Estimated by a model fitted to DFT

surrogate HSE06 gives the nearest-neighbour configuration of B substituting for C and a single C vacancy in diamond a binding energy of the pair in charge state -3 of 1.3 eV.
ML-predicted HSE06 gives Ta on Al's site next to Ti on Al's site in α-Al2O3 a neutral-state association energy of 1.16 eV.
ML-predicted HSE06 predicts that the nearest-neighbour configuration of the Y-on-Ga substitution and a single Li interstitial in crystalline InGaZnO4, with Ga and Zn ordered in rows has a binding energy associated with Y_Ga(0) + Li_i(+1) → Y_Ga–Li_i(+1) of 0.11 eV.
ML-predicted HSE06 gives the Se_O-Y_Hf pair in monoclinic HfO2 (P21/c) a defect-pair binding energy for Se_O(+2) + Y_Hf(-1) → Se_O–Y_Hf(+1) of 0.75 eV.
ML-HSE06 predicts that Ta on the Hf sublattice and Cd occupying one Zr site side by side in Hf0.5Zr0.5O2 in hafnia's polar orthorhombic form, with Hf and Zr in alternate (001) planes has a binding energy (attraction positive) for Cd_Zr(-1) + Ta_Hf(+1) → Cd_Zr–Ta_Hf(0) of 0.36 eV.
estimated HSE06 predicts that the first-neighbour pair formed by S substituting for P and the Cl_i defect in zinc-blende GaP has a binding energy (Fermi level at the valence band's top) of -0.24 eV.
ML-predicted HSE06 predicts that the Al_Zr-Ni_i pair in zircon, ZrSiO4 has a pair binding energy at total charge +3 of 1.51 eV.
estimated HSE06 predicts that a single Te vacancy and the W-on-Zn substitution side by side in zinc-blende ZnTe has a binding energy of the complex formed via W_Zn(0) + v_Te(+2) → W_Zn–v_Te(+2) of 0.42 eV.
ML-HSE06 gives Se on the O sublattice paired with substitutional Mg on the Be site at nearest-neighbour distance in wurtzite BeO a binding energy for E_F pinned at the conduction band's bottom of 0.56 eV.
surrogate HSE06 gives an Al_Si substitution paired with Au on the Si site in silicon a binding energy for Al_Si(-1) + Au_Si(0) → Al_Si–Au_Si(-1) of 0.71 eV.
estimated HSE06 gives Sc replacing a B atom beside substitutional Ga on the B sublattice in h-BN a defect-pair binding energy for Ga_B(0) + Sc_B(-1) → Ga_B–Sc_B(-1) of 0.47 eV.
ML-predicted HSE06 predicts that a nearest-neighbor pair of interstitial Li and Si replacing a Zn atom in zincite (ZnO) has an energy lowering upon pairing, Si_Zn(+2) + Li_i(+1) → Si_Zn–Li_i(+3) of -1.03 eV.
ML-HSE06 gives Si at a site normally held by Ge immediately neighbouring Sc occupying one Ge site in rutile GeO2 (P42/mnm) a pair binding energy for a Fermi level at the conduction band's bottom of 0.09 eV.
ML-predicted HSE06 predicts that interstitial nitrogen beside molybdenum substituting for indium in c-In2O3 has a neutral-state association energy of 1.88 eV.
surrogate HSE06 predicts that the nearest-neighbour configuration of substitutional Hf on the Ga site and a single Cd atom replacing Ga in wurtzite GaN (P63mc) has a binding energy at E_F = the conduction band's bottom of 0.56 eV.
ML-HSE06 gives a nearest-neighbor pair of tungsten at a zinc site and a Sr_Zn substitution in zinc-blende ZnS a binding energy of the complex formed via Sr_Zn(0) + W_Zn(-2) → Sr_Zn–W_Zn(-2) of 0.09 eV.